formula & theory & remark & result \\
\hline
amorphous La$_{0.46}$Te$_{0.34}$Al$_{0.12}$Sr$_{0.08}$O$_x$ & ML-HSE06 hybrid DFT & a learned potential made the glass & predicted band gap (tail states included) 4.2 eV \\
amorphous arsenic-selenium (40 at.% As and 60 at.% Se) & ML-r2SCAN+D3 & a learned potential made the glass & predicted bandgap energy with band tails omitted 1.7 eV \\
amorphous Ge24Sb19S57 & ML-r2SCAN+D3 & a learned potential made the glass & predicted bandgap energy with band tails omitted 1.9 eV \\
amorphous Si21Te22Sb3S54 & ML-r2SCAN+D3 & a learned potential made the glass & predicted bandgap energy with band tails omitted 1.8 eV \\
amorphous Si63Y30Ta7 oxide & ML-r2SCAN meta-GGA & a learned potential made the glass & predicted band gap (tail states included) 4.4 eV \\
amorphous Se97Al3 oxide & ML-r2SCAN meta-GGA & a learned potential made the glass & predicted band gap (tail states included) 3.0 eV \\
amorphous Ta45Si30Ti25 oxide & ML-r2SCAN meta-GGA & a learned potential made the glass & predicted band gap (tail states included) 3.3 eV \\
amorphous Ge–Sb–Se (26 at.% Ge, 17 at.% Sb and 57 at.% Se) & ML-r2SCAN+D3 & a learned potential made the glass & predicted bandgap energy with band tails omitted 1.5 eV \\
amorphous Ge95La5 oxide & ML-r2SCAN meta-GGA & a learned potential made the glass & predicted band gap (tail states included) 3.7 eV \\
amorphous TaAlO$_x$ (Ta:Al = 80:20) & ML-r2SCAN meta-GGA & a learned potential made the glass & predicted band gap (tail states included) 3.6 eV \\
amorphous Ge–Sb–Te (23 at.% Ge, 22 at.% Sb and 55 at.% Te) & ML-r2SCAN+D3 & a learned potential made the glass & predicted bandgap energy with band tails omitted 1.0 eV \\
amorphous Ga–Se–S (9 at.% Ga, 68 at.% Se and 23 at.% S) & ML-r2SCAN+D3 & a learned potential made the glass & predicted bandgap energy with band tails omitted 1.5 eV \\
amorphous Mg46Si40Al14 oxide & ML-HSE06 hybrid DFT & a learned potential made the glass & predicted band gap (tail states included) 5.3 eV \\
amorphous Si-Al-La-O-N (cation ratio Si:Al:La = 42:30:28, N/(N+O) = 0.36) & ML-r2SCAN meta-GGA & a learned potential made the glass & predicted band gap (tail states included) 3.1 eV \\
amorphous Ge–Si–As–Se (51 at.% Ge, 7 at.% Si, 9 at.% As and 33 at.% Se) & ML-r2SCAN+D3 & a learned potential made the glass & predicted bandgap energy with band tails omitted 1.3 eV \\
amorphous Si-Y-Sc-O-N (cation ratio Si:Y:Sc = 58:37:5, N/(N+O) = 0.15) & ML-HSE06 hybrid DFT & a learned potential made the glass & predicted band gap (tail states included) 4.8 eV \\
amorphous Si78Ta22 oxynitride with 19% N & ML-r2SCAN meta-GGA & a learned potential made the glass & predicted band gap (tail states included) 2.6 eV \\
amorphous Si–Sb–Se–S (9 at.% Si, 27 at.% Sb, 22 at.% Se and 42 at.% S) & ML-r2SCAN+D3 & a learned potential made the glass & predicted bandgap energy with band tails omitted 1.9 eV \\
amorphous Ge22Sb10S38Te30 & ML-r2SCAN+D3 & a learned potential made the glass & predicted bandgap energy with band tails omitted 1.4 eV \\
amorphous Ga–As–Se (16 at.% Ga, 23 at.% As and 61 at.% Se) & ML-r2SCAN+D3 & a learned potential made the glass & predicted bandgap energy with band tails omitted 1.6 eV \\
amorphous Ga–Sb–Te–Se (13 at.% Ga, 12 at.% Sb, 65 at.% Te and 10 at.% Se) & ML-r2SCAN+D3 & a learned potential made the glass & predicted bandgap energy with band tails omitted 1.0 eV \\
amorphous Sb71Ti22Y7 oxide & ML-HSE06 hybrid DFT & a learned potential made the glass & predicted band gap (tail states included) 3.7 eV \\
amorphous Si$_{0.65}$La$_{0.28}$Mg$_{0.07}$O$_x$ & ML-HSE06 hybrid DFT & a learned potential made the glass & predicted band gap (tail states included) 5.8 eV \\
amorphous Ge–Si–Te (10 at.% Ge, 38 at.% Si and 52 at.% Te) & ML-r2SCAN+D3 & a learned potential made the glass & predicted bandgap energy with band tails omitted 1.3 eV \\
amorphous Si-Sc-La-O-N (cation ratio Si:Sc:La = 67:29:4, N/(N+O) = 0.1) & ML-HSE06 hybrid DFT & a learned potential made the glass & predicted band gap (tail states included) 4.8 eV \\
amorphous Ta$_{0.5}$Si$_{0.44}$Sc$_{0.06}$O$_x$ & ML-r2SCAN meta-GGA & a learned potential made the glass & predicted band gap (tail states included) 3.9 eV \\
amorphous Al$_{0.49}$La$_{0.44}$Ta$_{0.07}$O$_x$ & ML-HSE06 hybrid DFT & a learned potential made the glass & predicted band gap (tail states included) 5.2 eV \\
amorphous As–Sb–Se (44 at.% As, 13 at.% Sb and 43 at.% Se) & ML-HSE06 hybrid DFT & a learned potential made the glass & predicted bandgap energy with band tails omitted 1.9 eV \\
amorphous SiMgLaO$_x$ (Si:Mg:La = 79:15:6) & ML-HSE06 hybrid DFT & a learned potential made the glass & predicted band gap (tail states included) 5.7 eV \\
amorphous Si45Se55 & ML-HSE06 hybrid DFT & a learned potential made the glass & predicted bandgap energy with band tails omitted 2.6 eV \\
amorphous Si$_{0.73}$La$_{0.17}$Y$_{0.1}$O$_x$ & ML-HSE06 hybrid DFT & a learned potential made the glass & predicted band gap (tail states included) 5.9 eV \\
amorphous Ga–Ge–As–S (9 at.% Ga, 10 at.% Ge, 26 at.% As and 55 at.% S) & ML-HSE06 hybrid DFT & a learned potential made the glass & predicted bandgap energy with band tails omitted 2.5 eV \\